Machine-learning estimates, not calculations

Ba3SnO (100) grown on Pb2O3 (10-1) / estimated r2SCAN+rVV10 (remark: this method failed a lab check: work of separation) / interfacial work of separation 2.37 J/m2